Surrogate-model predictions

{"formula": "wurtzite beryllium monoxide", "sg": "P6_3mc, No. 186", "case": "P_O-F_i pair", "xc": "ML-predicted HSE", "binding energy (positive if they attract) (P_O(-1) + F_i(-3) → P_O–F_i(-4)) [eV]": -0.11}
{"formula": "wurtzite GaN", "sg": "P63mc", "case": "interstitial Cl next to interstitial F", "xc": "ML-predicted HSE", "remark": "shallow levels aren't counted", "transition level above valence band (-1/-2) [eV]": 3.03}
{"formula": "antiferrodistortive strontium titanium trioxide", "case": "N_O-Sb_Sr pair", "xc": "surrogate HSE", "binding energy (positive if they attract) (N_O(-1) + Sb_Sr(-1) → N_O–Sb_Sr(-2)) [eV]": 0.22}
{"formula": "indium monophosphide", "case": "S_i diffusion, +1 charge state", "xc": "ML-r²SCAN", "migration barrier [eV]": 1.09}